Surrogate-model predictions

Formula & System & Functional & Kinetic barrier to long-range diffusion [eV] \\
\hline
4H-SiC & N_i^+1 & ML-r2SCAN & 2.36 \\